Machine-learning estimates, not calculations

yttrium orthoaluminate (100) [Pnma] covered by tellurium trioxide (01-12) [R-3c] / ML-predicted r2SCAN+rVV10 / interface separation energy 2.78 J/m²
Ba<sub>3</sub>W<sub>2</sub>O<sub>9</sub>(01-12) [R-3c] covered by Hf<sub>3</sub>Si<sub>2</sub>(110) [P4/mbm] / ML-predicted r2SCAN+rVV10 (remark: this method failed a lab check: work of separation) / interface separation energy 1.99 J/m²
Y<sub>2</sub>BiO<sub>2</sub>(101) [I4/mmm] covered by PtAl(111) [P2<sub>1</sub>3] / ML-predicted r2SCAN+rVV10 / interface separation energy 1.96 J/m²
carbon(100) [Fd-3m] covered by titanium disilicide (001) [Cmcm] / ML-predicted r2SCAN+rVV10 (remark: this method failed a lab check: work of separation) / interface separation energy 4.65 J/m²
F-43m BeTe(110) on P3121 BeF2(10-11) / ML-predicted r2SCAN+rVV10 / interface separation energy 0.44 J/m²
Pcca BiGaO3(010) on R-3m Sr3V2O8(0001) / ML-predicted r2SCAN+rVV10 / interface separation energy 0.81 J/m²
Na<sub>2</sub>HgO<sub>2</sub>(001) [I4/mmm] covered by AuSn<sub>4</sub>(010) [Ccce] / ML-predicted r2SCAN+rVV10 (remark: this method failed a lab check: work of separation) / interface separation energy 0.51 J/m²
Pt<sub>2</sub>Ge(11-21) [P-62m] covered by cobalt(10-10) [P6<sub>3</sub>/mmc] / ML-predicted r2SCAN+rVV10 / interface separation energy 3.24 J/m²